crystal & symmetry & method & estimated absorption onset relative to the band gap [eV] \\
\hline
monoclinic Li3Pb2NpSe6 & C2/m & ML-r2SCAN+rVV10 shifted to the HSE06 gap & 0.183 \\
monoclinic La3PuBeW2N9 & P2/c & ML-r2SCAN shifted to the HSE06 gap & 0.106 \\